A fitted model's guesses (not calculations)

Compound; Space group; Functional; Spin-splitting coefficient αCB [eV Å]
C6H7N5O4S; P-1, triclinic; ML-r²SCAN with spin–orbit coupling; 0.000
KLa7Bi3Rh3O20; P23, cubic; ML-r²SCAN with spin–orbit coupling; 0.149
B16H12F3NO2; P-1, triclinic; ML-r²SCAN with spin–orbit coupling; 0.000
BaCa7Al8H40; C2/c, monoclinic; ML-r²SCAN with spin–orbit coupling; 0.000